Learned estimates of DFT results (not simulated directly):

formula	space group	system	method	remark	result
Ti4InH3N2	I4/mmm	-	ML-r2SCAN	-	shear modulus 70 GPa
Ca2SrPbP2O8	Pc	-	ML-r2SCAN	-	electronic permittivity by r2SCAN 3.29
ZnIn2S2Se2	C2	-	ML-r2SCAN+rVV10	-	mean electron effective mass 0.187 electron masses
Ga8Al3	P3_1, no. 144	-	ML-r2SCAN	-	bulk modulus 65 GPa
Ba3ZnPb2Sn	Imm2, no. 44	-	ML-r2SCAN	-	formation energy -0.66 eV per atom
a-Mo52Co20B14W14	-	-	ML-r2SCAN	a learned potential made the glass; the modulus is about 15% above a fully relaxed glass's	Young's modulus 199 GPa
GaTe monolayer supported on Ti(10-11)	-	-	ML-r2SCAN+rVV10 with HSE06 band edges	this method failed a lab check	electron barrier 0.97 eV
ZrPO4	Pnma, no. 62	(110) slab, from the bulk band edges	ML-HSE06	-	ionization potential 6.30 eV
CdC12N2H10Cl2	P-1, no. 2	(10-1) slab, from the bulk band edges	ML-r2SCAN+rVV10	-	ionization potential 6.30 eV
cubic BN(110)/Al2TiO5(010) heterojunction	-	-	ML-r2SCAN+rVV10 with HSE06 band edges	-	valence offset (film less substrate) 1.81 eV
Cs2SrH4	I4/mmm, no. 139	-	ML-HSE06	-	estimated band gap 3.86 eV
SnS2 monolayer supported on TiSe2	-	-	ML-r2SCAN+rVV10	-	unrelaxed work of separation 0.24 J/m²
melt-quenched amorphous 53.2La2O3-38.7WO3-8.1Nb2O5 (mol%)	-	-	ML-r2SCAN+rVV10	a learned potential made the glass	formation energy -3.28 eV/atom
InGaS3	P3c1, no. 158	-	ML-r2SCAN and r2SCAN+rVV10	-	electronic permittivity 6.07
Li2Zr9Ge6Pb3O10	P6_3/mmc, no. 194	-	ML-r2SCAN	-	resistivity at 300 K 54 μΩ cm
Zn4P6ON12	I-43m	-	ML-HSE06	-	electronic permittivity 4.04